Calculated results with some random noise added

Q: What does approximate HSE06 give for the V_O defect with a single Y atom replacing Zr as its nearest neighbour in HfZrO4 (Pc) (an ordered alloy)?
A: The complex binding energy for total charge -1 is -0.11 eV.

Task: estimate the approximate r2SCAN result for the interstitial O atom carrying total charge -2 in AlAs (zinc-blende).
Answer: energy barrier for diffusion (excluding formation) (in all three dimensions) 2.21 eV

Q: What does approximate HSE06 give for a complex of an empty La lattice site and Hf occupying one La site at nearest-neighbour separation in hexagonal La2O3 (remark: the host may rearrange around v_La(0))?
A: The energy released by the reaction Hf_La(+1) + v_La(0) → Hf_La–v_La(+1) is 1.06 eV.

Task: estimate the approximate HSE06 result for B at a site normally held by Ga next to a single Ca atom replacing Ga in wurtzite GaN (P63mc).
Answer: thermodynamic charge transition level (0/-1) from the valence band 1.18 eV

Task: estimate the approximate HSE06 result for one B atom in place of a host Si atom immediately neighbouring B occupying one Si site in β-Si3N4.
Answer: binding energy of the complex formed via B_Si(-1) + B_Si(0) → B_Si–B_Si(-1) 0.35 eV

Q: What does approximate HSE06 give for a complex of carbon replacing a silicon atom and substitutional nitrogen on the oxygen sublattice in alpha-quartz SiO2 (remark: some electrons of C_Si(-2) may be the host's own; the host may rearrange around C_Si(-2))?
A: The complex binding energy with E_F at the conduction band's bottom is 0.48 eV.

Task: estimate the approximate HSE06 result for a Ca atom occupying a Ga site paired with a H interstitial in monoclinic Ga2O3.
Answer: binding energy of the complex formed via Ca_Ga(0) + H_i(+1) → Ca_Ga–H_i(+1) 0.1 eV

Task: estimate the approximate HSE06 result for a missing carbon atom beside chlorine in place of one carbon atom in 4H-SiC (P63mc) (remark: Cl_C–v_C(0) has rearranged away from the named sites).
Answer: binding energy of the 0 complex 2.88 eV

Q: What does approximate HSE06 give for the nearest-neighbour pair of Ca occupying one Hf site and Lu at a site normally held by Hf in monoclinic HfO2 (remark: the host may rearrange around Ca_Hf–Lu_Hf(-1); the host may rearrange around Ca_Hf(0))?
A: The fixed-charge binding energy for Ca_Hf(0) + Lu_Hf(-1) → Ca_Hf–Lu_Hf(-1) is 0.29 eV.

Q: What does approximate HSE06 give for As on interstitial sites, q = +3 in GeO2 (α-quartz)?
A: The activation energy for migration (along [0 1 0]) is 1.25 eV.

Q: What does approximate HSE06 give for a Co atom at an interstitial site in Si-I?
A: The +1/0 transition level relative to the CBM (downward) is 0.15 eV.

Task: estimate the approximate r2SCAN result for Si in interstitial configuration in charge state 0 in BN (F-43m) (zinc-blende) (remark: At the highest saddle the closed shell isn't the lowest electronic state).
Answer: energy barrier for diffusion (excluding formation) (in all three dimensions) 5.77 eV

Q: What does approximate HSE06 give for the 1NN complex of a single C atom replacing O with substitutional Zr on the Al site in α-Al2O3?
A: The transition level above valence band (+3/+2) is 2.27 eV.

Task: estimate the approximate r2SCAN result for Li atom at an interstitial site in the +1 charge state in BeO (wurtzite).
Answer: migration barrier (within the (0 0 1) plane) 1.52 eV

Task: estimate the approximate HSE06 result for the Al_Si-O_N complex in sinoite (Si2N2O) (remark: the host may rearrange around Al_Si–O_N(-2)).
Answer: transition level for 0/-2 relative to the VBM 5.47 eV

Q: What does approximate HSE06 give for a nearest-neighbor pair of sulfur in place of one germanium atom and aluminum at a germanium site in α-Ge?
A: The neutral binding energy is 1.53 eV.